Calculated results with some random noise added

At the approximate HSE06 level, the Al_Si–Ti_Hf center in hafnon (HfSiO4) shows an association energy (> 0 is attractive) for Al_Si^{-} + Ti_Hf^{2-} -> (Al_Si–Ti_Hf)^{3-} of -0.77 eV.